Machine-learning estimates, not calculations

ML-estimated r2SCAN+rVV10 gives cubic BaMoO₃(110) covered by orthorhombic Ti₆Ge₅(011) an interfacial work of separation of 2.6 J/m². ML-estimated r2SCAN+rVV10 predicts that B2 NdCd(100) covered by face-centered cubic Al(111) has an interfacial work of separation of 2.2 J/m². ML-estimated r2SCAN+rVV10 predicts that R-3m RbTmS2(0001) on I4/mmm Ca4As2O(101) has an interfacial work of separation of 0.6 J/m². ML-estimated r2SCAN+rVV10 gives P-6m2 MoC(10-10) on P-1 Nb2Se9(001) (remark: this method failed a lab check: work of separation) an interfacial work of separation of 1 J/m². ML-estimated r2SCAN+rVV10 gives the K(110)/TiO₂(001) (brookite type) interface (remark: this method failed a lab check: a work of adhesion's change between two substrates) an interfacial work of separation of 1 J/m². ML-estimated r2SCAN+rVV10 predicts that cubic LaH₂(110) covered by cubic TiC(100) has an interfacial work of separation of 1.4 J/m². ML-estimated r2SCAN+rVV10 predicts that cubic ThN(111) covered by Cu3Au-type VIr₃(100) has an interfacial work of separation of 4.8 J/m². ML-estimated r2SCAN+rVV10 predicts that hexagonal AlN(112̄0) covered by hexagonal Ta₅N₆(101̄0) (remark: this method failed a lab check: work of separation) has an interfacial work of separation of 3.2 J/m². ML-estimated r2SCAN+rVV10 gives cubic Fe(110) covered by antifluorite Rh₂P(100) an interfacial work of separation of 4.9 J/m². ML-estimated r2SCAN+rVV10 predicts that P-3m1 SiTe2(01-11) on R-3m HgIn(01-12) has an interfacial work of separation of 0.6 J/m². ML-estimated r2SCAN+rVV10 predicts that cubic Laves phase YRh₂(111) covered by trigonal NiTe₂(0001) has an interfacial work of separation of 2.4 J/m². ML-estimated r2SCAN+rVV10 predicts that trigonal SrSb₂O₆(101̄2) covered by cubic NaCl(100) has an interfacial work of separation of 0.5 J/m². ML-estimated r2SCAN+rVV10 predicts that t-ZrO₂(100) covered by trigonal BaMg₂P₂(101̄1) has an interfacial work of separation of 1.1 J/m². ML-estimated r2SCAN+rVV10 predicts that rutile-type RuO₂(101) covered by cubic LaCd(110) has an interfacial work of separation of 3.2 J/m². ML-estimated r2SCAN+rVV10 gives orthorhombic AgCuS(010) covered by tetragonal Ga₂AsP(001) [zincblende (100)] an interfacial work of separation of 1.2 J/m². ML-estimated r2SCAN+rVV10 gives Pa-3 PdAs2(110) on Pnma NiSi(001) an interfacial work of separation of 2.2 J/m². ML-estimated r2SCAN+rVV10 gives Sr(001) on Mo-ended MoB2(0001) (rhombohedral MoB2 structure) (remark: this method has passed no lab check, and failed one on pairs that react) an interfacial work of separation of 1.8 J/m². ML-estimated r2SCAN+rVV10 predicts that cubic Ag₂O(110) covered by cubic antiperovskite Ca₃PN(110) has an interfacial work of separation of 2.4 J/m². ML-estimated r2SCAN+rVV10 predicts that cubic SrF₂(110) covered by hexagonal SrIn₂P₂(101̄0) has an interfacial work of separation of 0.4 J/m². ML-estimated r2SCAN+rVV10 predicts that tetragonal TaO₂(100) covered by hexagonal Pd₂Ge(112̄1) has an interfacial work of separation of 1.1 J/m². ML-estimated r2SCAN+rVV10 predicts that TiSi₂(111) [Fddd] covered by tetragonal Co₂B(101) has an interfacial work of separation of 4.2 J/m². ML-estimated r2SCAN+rVV10 predicts that F-43m ScNiBi(110) on P21/m PbTi3O7(100) has an interfacial work of separation of 1.2 J/m². ML-estimated r2SCAN+rVV10 gives tetragonal AgTcO₄(112) covered by rhombohedral SrCN₂(112̄0) an interfacial work of separation of 0.9 J/m². ML-estimated r2SCAN+rVV10 predicts that tetragonal MoO₂(100) covered by orthorhombic Ti₃B₄(001) has an interfacial work of separation of 2.8 J/m².